README: all listed values are machine-learned estimates of what the stated method would give and should not be cited as calculations or measurements. Some random noise has been added.

If you need the complex binding energy (positive means attraction) for neutral defects for the silicon–titanium complex (Si_O–Ti_i) in cubic Cu2O (No. 224), ML-hybrid DFT (HSE06) gives 1.99 eV.
Q: What is the ML-hybrid DFT (HSE06) pairing energy (isolated defects minus complex) for neutral defects for the Au-Pd pair (Au_i–Pd_i) in zinc oxide? A: 1.78 eV.
Estimated binding energy E$_b$ for neutral defects (positive if bound) for the Zr–S complex (Zr$_\text{i}$–S$_\text{O}$) in alpha-quartz SiO$_2$ (ML-hybrid DFT (HSE06)): 0.09 eV.
For interstitial Cr next to interstitial Zn in C (Fd-3m), we find the ML-hybrid DFT (HSE06) binding energy (positive if they attract) (between neutral defects) to be 4.14 eV.
Going by ML-hybrid DFT (HSE06), the binding energy (positive if they attract) (between neutral defects) for a Cl$_{\mathrm{i}}$-Ta$_{\mathrm{B}}$ pair in c-BN should be about 3.5 eV.
In this work, the binding energy E_b (neutral pair from neutral constituents, positive = bound) for a complex of a Hf interstitial defect and a vanadium interstitial defect in alpha-alumina (R-3c) at the ML-hybrid DFT (HSE06) level is about 1.0 eV.
